formula & functional & remark & result \\
\hline
GaSb/In0.0625Al0.5625Ga0.375Sb on In0.875Al0.125As(001) & ML-HSE06 with spin–orbit coupling & this method failed a lab check & valence band offset of GaSb with respect to In$_{0.0625}$Al$_{0.5625}$Ga$_{0.375}$Sb 0.22 eV \\
Al0.8125Ga0.1875Sb/In0.4375Al0.125Ga0.4375As on Hg0.3125Mg0.6875Se(110) & ML-HSE06 with spin–orbit coupling & this method failed a lab check & valence band offset of Al$_{0.8125}$Ga$_{0.1875}$Sb with respect to In$_{0.4375}$Al$_{0.125}$Ga$_{0.4375}$As 0.44 eV \\
In0.125Al0.75Ga0.125N/Al0.8125Ga0.1875N on In0.375Al0.625N(10−10) & ML-HSE06 with spin–orbit coupling & this method failed a lab check & valence band offset of In$_{0.125}$Al$_{0.75}$Ga$_{0.125}$N with respect to Al$_{0.8125}$Ga$_{0.1875}$N 0.10 eV \\
AlAs0.8125Sb0.1875/In0.25Al0.75As0.5Sb0.5 on In0.875Al0.125As(001) & ML-HSE06 with spin–orbit coupling & this method failed a lab check & valence band offset of AlAs$_{0.8125}$Sb$_{0.1875}$ with respect to In$_{0.25}$Al$_{0.75}$As$_{0.5}$Sb$_{0.5}$ -0.15 eV \\